These calculated values have been blurred a little, so none is exact

approximate HSE06 hybrid DFT run on θ-alumina, Al monovacancy complexed with N at the O position (remark: N_O–v_Al can rearrange into a lower defect) finished: (+1/0) CTL above the VBM = 1.88 eV
approximate HSE06 hybrid DFT run on HfZrO4 (Pc), Si on Hf's site next to Ta on Hf's site, an ordered alloy (remark: some electrons of Si_Hf–Ta_Hf(-2) may be the host's own) finished: (−1/−2) CTL above the VBM = 5.06 eV
approximate HSE06 hybrid DFT run on 4H-silicon carbide (P63mc), C monovacancy complexed with Sc at the Si position finished: (0/−1) CTL above the VBM = 2.45 eV
approximate HSE06 hybrid DFT run on monoclinic hafnium oxide, S at the O position complexed with S at the O position (remark: S_O–S_O(+6) may not be converged; the host may rearrange around S_O–S_O(+6); a level of S_O–S_O may be missing) finished: (+6/+4) CTL above the VBM = 1.55 eV
approximate HSE06 hybrid DFT run on wurtzite aluminum nitride, Mg at the Al position complexed with Be at the Al position finished: (−1/−2) CTL above the VBM = 1.96 eV